Machine-learning estimates, not calculations

cubic yttrium dodecaboride (111)/fcc rhodium(111) interface by ML-predicted r2SCAN+rVV10 → W$_{sep}$ 6 J/m2
hexagonal LaCu$_2$(0001)/hexagonal cadmium selenide (0001)A interface by ML-predicted r2SCAN+rVV10 (remark: this method failed a lab check: work of separation) → W$_{sep}$ 1.64 J/m2
tetragonal dititanium nitride (210)/orthorhombic ruthenium diarsenide (010) interface by ML-predicted r2SCAN+rVV10 (remark: this method failed a lab check: work of separation) → W$_{sep}$ 3.45 J/m2
AuCu3-type TmIn$_3$(100)/tetragonal zirconium trialuminide (001) interface by ML-predicted r2SCAN+rVV10 → W$_{sep}$ 2.18 J/m2
orthorhombic TaNi$_3$(010)/γ′-Cu$_3$Al(100) interface by ML-predicted r2SCAN+rVV10 → W$_{sep}$ 3.99 J/m2
Pm-3m Fe4N(111) on P-31c Ti6O(0001) by ML-predicted r2SCAN+rVV10 → W$_{sep}$ 5.44 J/m2